| crystal | functional | remark | E-modulus [GPa] |
|---|---|---|---|
| amorphous Fe49Hf39Al12 oxide | ML-r2SCAN+rVV10 | a learned potential made the glass | 124 |
| melt-quenched amorphous Ge₀.₅Zr₀.₂₅Te₀.₁₆Ti₀.₀₉O₂ | ML-r2SCAN+rVV10 | a learned potential made the glass | 68 |
| a-Fe₀.₆₁Hf₀.₁₄B₀.₂₅ | ML-r²SCAN | a learned potential made the glass; the modulus is about 15% above a fully relaxed glass's | 168 |
| melt-quenched amorphous B₀.₄₉Ti₀.₃₈Ca₀.₁₃O₁.₆₃ | ML-r2SCAN+rVV10 | a learned potential made the glass | 72 |
| melt-quenched amorphous niobium strontium oxynitride (Sr/(Nb+Sr) = 0.31, N/(N+O) = 0.29) | ML-r2SCAN+rVV10 | a learned potential made the glass | 81 |
| a-Fe₀.₅₄Co₀.₃Ta₀.₀₇B₀.₀₉ | ML-r²SCAN | a learned potential made the glass; the modulus is about 15% above a fully relaxed glass's | 160 |
| amorphous Si56B30Zr9Al5 oxynitride with 17% N | ML-r2SCAN+rVV10 | a learned potential made the glass | 74 |
| melt-quenched amorphous Zr₀.₅₂Sr₀.₃₇Pb₀.₁₁O₁.₅₂ | ML-r2SCAN+rVV10 | a learned potential made the glass | 79 |
| melt-quenched amorphous Ca₀.₈₅Al₀.₁Zr₀.₀₅O₁.₁ | ML-r2SCAN+rVV10 | a learned potential made the glass | 76 |
| amorphous Ge33Al28Si23Fe16 oxynitride with 42% N | ML-r2SCAN+rVV10 | a learned potential made the glass | 135 |
| melt-quenched amorphous Ge₀.₇₃Nb₀.₁₇W₀.₁O₂.₁₉ | ML-r2SCAN+rVV10 | a learned potential made the glass | 43.4 |
| melt-quenched amorphous H-Si-N (25 at.% Si and 13 at.% N, balance H, 2.175 g/cm3) | ML-r2SCAN+rVV10 | a learned potential made the glass | 84 |
| melt-quenched amorphous Sn₀.₈Pb₀.₂O₁.₈ | ML-r2SCAN+rVV10 | a learned potential made the glass | 92 |
| a-Ti₀.₆₁Si₀.₂₅C₀.₁₄ | ML-r²SCAN | a learned potential made the glass; the modulus is about 15% above a fully relaxed glass's | 163 |
| melt-quenched amorphous Ta₀.₇₁Nb₀.₁₆Bi₀.₁₃O₂.₃₇ | ML-r2SCAN+rVV10 | a learned potential made the glass | 81 |
| melt-quenched amorphous Hf₀.₆₉Te₀.₁₅Si₀.₁La₀.₀₆O₁.₉₇ | ML-r2SCAN+rVV10 | a learned potential made the glass | 109 |